Machine-learning estimates, not calculations

crystal, space group, system, theory, remark, result
ferroelectric orthorhombic HfO2, -, nearest-neighbor Fe_Hf–K_Hf pair, ML-estimated DFT-HSE06, shallow levels aren't counted, donor level (+1/0) above E_v 0.9 eV
alpha-Al2O3, -, nearest-neighbor Sn_Al–Zn_Al pair, ML-DFT-HSE06, shallow levels aren't counted, donor level (+1/0) above E_v 0.5 eV
3C-SiC, "F-43m, cubic", nearest-neighbor Cl_i–Si_i pair, ML-estimated DFT-HSE06, shallow levels aren't counted, transition level (+3/+1) above E_v 0.86 eV
h-BN, "P63/mmc, hexagonal", nearest-neighbor Mg_B–K_i pair, surrogate DFT-HSE06, shallow levels aren't counted, double donor level (+2/+1) above E_v 0.07 eV